Within ML-r²SCAN, a Ti3Co gate on a-ZrO2 (remark: a learned potential made the glass) is found to have an unrelaxed interfacial separation energy per unit area of 4.2 J/m^2.
Within ML-r²SCAN, W3Tc on amorphous HfO2 (remark: a learned potential made the glass) is found to have an unrelaxed interfacial separation energy per unit area of 2.9 J/m^2.
a CuZn gate on a-SiO2 was studied in ML-r²SCAN (remark: a learned potential made the glass), where its unrelaxed interfacial separation energy per unit area equals 0.2 J/m^2.
Within ML-r²SCAN, a crystalline W3AlC4 gate on a-HfO2 (remark: a learned potential made the glass) is found to have an unrelaxed interfacial separation energy per unit area of 1.9 J/m^2.
Within ML-r²SCAN, a crystalline Mo3AlN4 gate on a-ZrO2, with 2 O/nm² at the interface (remark: a learned potential made the glass) is found to have an unrelaxed interfacial separation energy per unit area of 3.7 J/m^2.
Within ML-r²SCAN, a TaNi gate on a-HfSiO4 (remark: a learned potential made the glass) is found to have an unrelaxed interfacial separation energy per unit area of 1.7 J/m^2.
Within ML-r²SCAN, a Ta3Ti gate on a-SiO2 (remark: a learned potential made the glass) is found to have an unrelaxed interfacial separation energy per unit area of 2.9 J/m^2.
BiW on amorphous ZrO2 was studied in ML-r²SCAN (remark: a learned potential made the glass), where its unrelaxed interfacial separation energy per unit area equals 0.2 J/m^2.
a MnSn gate on a-Al2O3 was studied in ML-r²SCAN (remark: a learned potential made the glass), where its unrelaxed interfacial separation energy per unit area equals 0.3 J/m^2.
a Cd3Sn gate on a-HfO2 was studied in ML-r²SCAN (remark: a learned potential made the glass), where its unrelaxed interfacial separation energy per unit area equals 0.5 J/m^2.
Within ML-r²SCAN, a Nb3Al gate on a-HfO2 (remark: a learned potential made the glass) is found to have an unrelaxed interfacial separation energy per unit area of 2.5 J/m^2.
a crystalline MoTiC2 gate on a-SiO2 was studied in ML-r²SCAN (remark: a learned potential made the glass), where its unrelaxed interfacial separation energy per unit area equals 0.6 J/m^2.
Within ML-r²SCAN, a crystalline Hf3AlC4 gate on a-HfO2, with 7 O/nm² at the interface (remark: a learned potential made the glass) is found to have an unrelaxed interfacial separation energy per unit area of 2.7 J/m^2.
Within ML-r²SCAN, a Cu3Au gate on a-ZrO2 (remark: a learned potential made the glass) is found to have an unrelaxed interfacial separation energy per unit area of 1.0 J/m^2.
crystalline PdZn on amorphous SiO2 was studied in ML-r²SCAN (remark: a learned potential made the glass), where its unrelaxed interfacial separation energy per unit area equals 0.2 J/m^2.
Within ML-r²SCAN, a GaMo gate on a-HfO2, with 2 O/nm² at the interface (remark: a learned potential made the glass) is found to have an unrelaxed interfacial separation energy per unit area of 1.9 J/m^2.